ML estimates (not first-principles results).

We ran ML-r2SCAN with hybrid band edges on amorphous Y0.5Si0.5O1.27N0.32 on monolayer MoSe2 (remark: a learned potential made the glass; this method failed a lab check) and found that its conduction-band offset ΔEc (Y0.5Si0.5O1.27N0.32 minus MoSe2) is 2.46 eV. We ran ML-DFT (r2SCAN) on Nb2V3Ni5Ir3Pd2S20 (P3m1) and found that its G is 38.5 GPa. We ran ML-DFT (r2SCAN) on the F–Ca exchange defect in Ca3 F7 (C2/m) (charge: 0) and found that its formation energy of a close antisite pair is 4.11 eV. We ran ML-DD-RSH-CAM on niobium on the lanthanum site (NbLa) in scheelite LaNbO4 (remark: further charges may be stable) and found that its (0/1−) level relative to the valence band maximum is 6.01 eV. When Ag11 Be1 Mg4 (I4/mmm) is calculated with ML-DFT (r2SCAN), the incompressibility is 88 GPa. We ran ML-DFT (r2SCAN) on FrRb2LiIrO4 (P-1) (remark: without LO-TO splitting) and found that its maximum zone-center phonon frequency (no LO-TO splitting) is 734 1/cm. We ran ML-DFT (r2SCAN) on As6 Sc1 Y5 (C2/m) and found that its ΔEf is -1.77 eV/atom. We ran ML-r2SCAN+rVV10 on Cu(001) on MgSiN2(100) (β-NaFeO2 structure) (remark: this method failed a lab check) and found that its interfacial work of separation is 1.93 J/m^2. When BiAlO3 (Pnma) is calculated with ML-DFT (r2SCAN), the high-frequency dielectric constant ε∞ (r2SCAN) is 5.83. We ran ML-r2SCAN+rVV10 with HSE06 band edges on P4/nmm LaOF(100) on Pmn21 AgCd2GaS4(100) and found that its valence band offset ΔEv (positive if lower in AgCd2GaS4) is -1.49 eV. When a neutral zinc vacancy defect (VZn) in Hg1 Te4 Zn3 (P-4m2) (Zn-rich) is calculated with ML-r2SCAN+rVV10, the E_f is 2.12 eV. We ran ML-DFT (r2SCAN) on a (2 0 1)-oriented surface of B2 Re1 Ta2 (P4/mbm) and found that its surface energy σ is 3.32 J/m^2.